Calculated results with some random noise added

approximate HSE06 predicts that the (La_Zr–Hf_Zr) defect complex in m-zirconium dioxide (remark: the host may rearrange around Hf_Zr–La_Zr(+1)) has a (+/0) thermodynamic transition level above the valence band edge of 0.4 eV.